Estimated by a model fitted to DFT

tetragonal NbP(001)/body-centered tetragonal In(101) interface by ML-predicted r2SCAN+rVV10 => work of separation 2.85 J/m²
orthorhombic GeS(100)/cubic MnS(100) interface by ML-predicted r2SCAN+rVV10 => work of separation 0.49 J/m²
hexagonal Re(10-11)/cubic HfB$_{12}$(100) interface by ML-predicted r2SCAN+rVV10 => work of separation 5.45 J/m²
I4/mmm TiAl3(001) on I4/mmm BaO2(001) by ML-predicted r2SCAN+rVV10 (remark: this method failed a lab check: work of separation) => work of separation 4.58 J/m²